Wherever a method is named below, the value is a machine-learned estimate of what it would give, not a calculation or measurement. Some random noise has been added.

The ML-r²SCAN prediction for the interfacial dopant segregation energy of one Ni atom in an interstitial position sitting between the ScGe film and the SiGe(001) surface (remark: an idealized interface) is -1.5 eV.
Turning to an interstitial Sc atom at the buried interface of a-B0.9Hf0.1O1.55-covered Si(001) (remark: an idealized interface; a learned potential made the glass), the ML-r²SCAN best-site segregation energy (interface minus semiconductor interior) amounts to -2.5 eV.
Going by ML-r²SCAN, the energy of segregation (dopant at the optimal interface site minus dopant in the semiconductor) for an interstitial Na atom where alpha-FeSi2 meets Si(001) (remark: an idealized interface) should be about -2.27 eV.
The segregation energy (negative when the best interface site is more stable than a site inside the semiconductor) that ML-r²SCAN assigns to the ZrN (rock salt)/Ge(001) interface with Ta at an interstitial site (remark: an idealized interface) is -2.61 eV.
Result for the Li/Si(001) interface with Be substituting for Si (remark: an idealized interface), ML-r²SCAN level, interface segregation energy (lowest-energy interface site minus semiconductor bulk site): -2.15 eV.
In this work, the best-site segregation energy (interface minus semiconductor interior) for an interface between VSi2 (CrSi2 type) and Si(110) containing a single C atom replacing Si (remark: an idealized interface) at the ML-r²SCAN level is -1.0 eV.
At the ML-r²SCAN level, the segregation energy (dopant energy at the best interface site minus that inside the semiconductor) for a single Ge atom replacing Si at the boundary between Si(111) and a film of Pd (fcc) (remark: an idealized interface) is 0.2 eV.
When the Hf interstitial where Co meets SiGe(110) (remark: an idealized interface) is treated with ML-r²SCAN, the minimum segregation energy (interface minus semiconductor interior, at the most favourable site) is -3.17 eV.
Within ML-r²SCAN, the segregation energy per atom (most stable interface position minus a position inside the semiconductor) for Ge at a site normally held by Si at the boundary between Si(111) and a film of Lu (remark: an idealized interface) comes to -0.5 eV.
Note on interstitial Nb at an interface site in the Nb3Ge/Ge(110) stack (remark: an idealized interface): solute segregation energy (energy with the dopant at its preferred interface site less that with it in the semiconductor) with ML-r²SCAN is -3.41 eV.
